Surrogate-model predictions

Within surrogate r2SCAN, Fe(i) in the 0 charge state in tetragonal ZrO2 is found to have an activation energy for migration of 1.39 eV.
Cr in interstitial configuration in charge state +3 in zinc-blende ZnTe was studied in ML-estimated r2SCAN, where its migration barrier equals 1.11 eV.